# Values estimated by a neural network for real and hypothetical materials (not calculations)

Calculations on a Pt(100) contact to ML SnO with ML-r2SCAN+rVV10 yield a work of adhesion W_adh for rigid separation of 2.82 J/m2.
Calculations on a Nb(100) contact to ML antimonene with ML-r2SCAN+rVV10 yield a work of adhesion W_adh for rigid separation of 4.77 J/m2.
With ML-r2SCAN+rVV10, we obtain for an Ir(111) contact to ML ZrS₂ a work of adhesion W_adh for rigid separation of 1.67 J/m2.
Calculations on a graphite contact to ML SnS₂ with ML-r2SCAN+rVV10 yield a work of adhesion W_adh for rigid separation of 0.28 J/m2.